These calculated values have been blurred a little, so none is exact

cuprite Cu2O, interstitial Zn (Zn_{i}) diffusion, charge state 0 by approximate DFT (r2SCAN) -> three-dimensional migration energy 0.74 eV
4H-SiC, F_{C}–V_{C} by approximate hybrid DFT (HSE06) -> binding energy Eb for (F_{C}–V_{C})^{•••} formed from F_{C}^{•} + V_{C}^{••} (positive means attraction) 0.47 eV
rutile GeO2, interstitial Sn (Sn_{i}) diffusion, charge state +4 by approximate DFT (r2SCAN) -> migration barrier along [0 1 0] 1.94 eV
zinc blende BAs, interstitial Sb (Sb_{i}) diffusion, charge state +1 by approximate DFT (r2SCAN) -> three-dimensional migration energy 3.48 eV
GaP, O_{P} by approximate hybrid DFT (HSE06) -> (+/0) level relative to the valence band maximum 1.63 eV
wurtzite GaN (space group P63mc), Cd on Ga's site next to P on N's site by approximate hybrid DFT (HSE06) (remark: Cd_Ga–P_N(+5) can rearrange into a lower defect; Cd_Ga–P_N(+5) may not be converged; Cd_Ga–P_N can rearrange into a lower defect) -> binding energy Eb for Fermi level at the valence band maximum (positive means attraction) 2.95 eV
Al2O3 (space group C2/m), In migration by the interstitial mechanism, θ-phase, charge +3 by approximate DFT (r2SCAN) (remark: The r2SCAN search in the smaller supercell gave a path whose top lies 0.5 eV above this path's highest saddle in that same cell; In r2SCAN a form with the displaced host atom further from the guest, or the host further rearranged, lies up to 0.5 eV below the lowest compact form; The r2SCAN search in 100 sites also met a path whose top is at only about 0.8 eV) -> migration barrier along [0 1 0] 0.65 eV
AlN, Be_{Al}–V_{N} by approximate hybrid DFT (HSE06) -> binding energy Eb for neutral pair from neutral constituents (positive means attraction) 4.63 eV
β-Ga2O3, Ti_{Ga}–V_{O} by approximate hybrid DFT (HSE06) -> binding energy Eb for (Ti_{Ga}–V_{O})^{×} formed from Ti_{Ga}^{×} + V_{O}^{×} (positive means attraction) -0.34 eV
zinc-blende GaAs (space group F-43m), Ga on As's site next to Zn on Ga's site by approximate hybrid DFT (HSE06) -> (−/2−) level relative to the valence band maximum 1.27 eV
2H-WSe2 (space group P63/mmc), Cl on Se's site next to interstitial H by approximate hybrid DFT (HSE06) -> binding energy Eb for (Cl_{Se}–H_{i})^{×} formed from Cl_{Se}^{×} + H_{i}^{×} (positive means attraction) -0.03 eV
monoclinic HfO2 (space group P2_1/c), C_{O}–W_{Hf} by approximate hybrid DFT (HSE06) (remark: C_O–W_Hf can rearrange into a lower defect) -> (2−/3−) level relative to the valence band maximum 5.25 eV
beta-Si3N4, C_{N}–Ti_{Si} by approximate hybrid DFT (HSE06) -> binding energy Eb for Fermi level at the conduction band minimum (positive means attraction) -1.31 eV
diamond cubic Si (space group Fd-3m), Au on Si's site next to Te on Si's site by approximate hybrid DFT (HSE06) -> (0/−) level's depth below the conduction band minimum 0.21 eV
diamond-cubic Ge (space group Fd-3m), Ga on Ge's site next to In on Ge's site by approximate hybrid DFT (HSE06) -> (0/−) level relative to the valence band maximum 0.37 eV
InP, O_{P}–S_{P} by approximate hybrid DFT (HSE06) -> binding energy Eb for Fermi level in the middle of the gap (positive means attraction) 0.2 eV
bixbyite In2O3 (space group Ia-3), Sn_{In}–V_{In} by approximate hybrid DFT (HSE06) -> binding energy Eb for neutral pair from neutral constituents (positive means attraction) 1.05 eV
MgO, B_{Mg}–F_{O} by approximate hybrid DFT (HSE06) (remark: B_Mg–F_O can rearrange into a lower defect) -> binding energy Eb for (B_{Mg}–F_{O})^{••} formed from B_{Mg}^{•} + F_{O}^{•} (positive means attraction) 0.89 eV
cubic diamond (C), Sn_{C}–Sn_{C} by approximate hybrid DFT (HSE06) (remark: Sn_C–Sn_C(0) may not be converged) -> binding energy Eb for neutral pair from neutral constituents (positive means attraction) -4.7 eV
Si2N2O (space group Cmc2_1), N_{O}–V_{O} by approximate hybrid DFT (HSE06) -> (−/2−) level relative to the valence band maximum 6.53 eV
h-BN (space group P6_3/mmc), V_{B}–V_{N} by approximate hybrid DFT (HSE06) (remark: v_B can rearrange into a lower defect) -> binding energy Eb for (V_{B}–V_{N})′ formed from V_{B}′ + V_{N}^{×} (positive means attraction) 6.11 eV
HfZrO4 (space group Pc), F on O's site next to N on O's site, an ordered alloy by approximate hybrid DFT (HSE06) -> binding energy Eb for (F_{O}–N_{O})^{••} formed from F_{O}^{•} + N_{O}^{•} (positive means attraction) -0.25 eV
tetragonal SrTiO3, Al_{Ti}–V_{Sr} by approximate hybrid DFT (HSE06) (remark: sensitive to the host's soft mode; the perfect host can distort, which the reference lacks; the host may rearrange around Al_Ti–v_Sr(0); the host may rearrange around v_Sr(0)) -> binding energy Eb for (Al_{Ti}–V_{Sr})^{×} formed from Al_{Ti}^{×} + V_{Sr}^{×} (positive means attraction) 1.02 eV
HfSiO4 (space group I41/amd), B on Si's site next to interstitial H by approximate hybrid DFT (HSE06) -> binding energy Eb for (B_{Si}–H_{i})^{×} formed from B_{Si}′ + H_{i}^{•} (positive means attraction) 0.78 eV